Crystal & Symmetry & Case & Theory & Remark & Result \\
\hline
K2CS3(1 1 0) surface & C2/c, monoclinic & - & ML-r2SCAN+rVV10 & - & surface energy 0.26 J/m² \\
C2H14F2Fe2As2O10Se2 & P-1, triclinic & - & ML-r2SCAN+U+rVV10 and HSE06 & - & static dielectric constant 5.61 \\
zinc aluminum tin arsenide ZnAl2SnAs4 & P-3, trigonal & - & ML-r²SCAN & - & electronic permittivity 10.5 \\
Sm3Mn4B12O8 & Pm-3m, cubic & - & ML-r²SCAN & - & plasma frequency 1.44 eV \\
intermetallic TiPd5In4(1 0 0) surface & P4/mmm, tetragonal & - & an ML model of the study of adsorption in HSE06+D4 (starting from r2SCAN's structures) & - & adsorption energy of H by HSE06+D4 -0.56 eV \\
interface of LaAl0.25Lu0.75O3 with Ba0.5Pb0.5SnO3 on a (001) SrSnO3 substrate & - & - & an ML model of a dielectric-dependent hybrid + spin-orbit coupling & this method failed a lab check & electron barrier from the first layer into the second -3.70 eV \\
MgV3CuSi3F25(0 2 1) surface & C2/m, monoclinic & from the bulk band edges & ML-HSE06 & - & ionization potential 9.50 eV \\
RbGeBrCl2 & C2/m, monoclinic & - & ML-HSE06 & - & predicted band gap 2.63 eV \\